Learned estimates of DFT results for possibly hypothetical materials

Calculations on AuSi2 (space group Cmmm) with ML-r²SCAN yield an elastic constant (C33) of 189 GPa. Calculations on tetragonal Ta6Nb11Sn2 (space group I41/a, No. 88) with ML-r²SCAN yield an elastic constant (C44) of 45.6 GPa.